ML-r2SCAN gives ZnGe$_{10}$As$_{14}$ (I$\bar{4}$2d) a mean linear CTE at room temperature of 7.6 ppm/K.
ML-r2SCAN, quasi-harmonic to first order gives Sc$_2$Pb$_2$O$_7$ (Fd$\bar{3}$m) an average linear CTE at room temperature (r2SCAN) of 10.7 ppm/K.
ML-r2SCAN predicts that KHf4N5 (R-3m) has a mean linear CTE at room temperature of 8.2 ppm/K.
ML-r2SCAN predicts that CoFeMnSb (C2/m) has a mean linear CTE at room temperature of 14.8 ppm/K.
ML-r2SCAN predicts that OsY$_3$C (Cmcm) has a mean linear CTE at room temperature of 8.3 ppm/K.
ML-r2SCAN, quasi-harmonic to first order predicts that Mg$_{23}$Ba$_6$ (Fm$\bar{3}$m) has an average linear CTE at room temperature (r2SCAN) of 20.6 ppm/K.
ML-r2SCAN predicts that In$_2$Ra$_3$O$_6$ (I4/mmm) has a mean linear CTE at room temperature of 12.7 ppm/K.
ML-r2SCAN, quasi-harmonic to first order predicts that InBi$_8$Y$_7$Ca$_8$Se$_{32}$ (Cm) has an average linear CTE at room temperature (r2SCAN) of 11.7 ppm/K.
ML-r2SCAN gives Be$_2$Nb$_7$Ge$_{10}$Rh (Pm) a mean linear CTE at room temperature of 9.0 ppm/K.
ML-r2SCAN, quasi-harmonic to first order gives Ba3Cd2Fe (P63/mmc) an average linear CTE at room temperature (r2SCAN) of 20.9 ppm/K.
ML-r2SCAN predicts that iron trigallide (FeGa$_3$) (P4$_2$/mnm) has a mean linear CTE at room temperature of 9.0 ppm/K.
ML-r2SCAN, quasi-harmonic to first order predicts that Zn$_3$FeY$_4$ (Pmm2) has an average linear CTE at room temperature (r2SCAN) of 12.7 ppm/K.
ML-r2SCAN, quasi-harmonic to first order gives Na6Ga3FeCo2Ag7 (Cmmm) an average linear CTE at room temperature (r2SCAN) of 25.0 ppm/K.
ML-r2SCAN predicts that Eu3ScTl2Ir3 (I4mm) has a mean linear CTE at room temperature of 12.6 ppm/K.
ML-r2SCAN, quasi-harmonic to first order predicts that Co$_{24}$Ni$_3$As$_3$PPd (I$\bar{4}$m2) has an average linear CTE at room temperature (r2SCAN) of 13.1 ppm/K.
ML-r2SCAN, quasi-harmonic to first order predicts that GaHf$_2$C (P6$_3$/mmc) has an average linear CTE at room temperature (r2SCAN) of 6.9 ppm/K.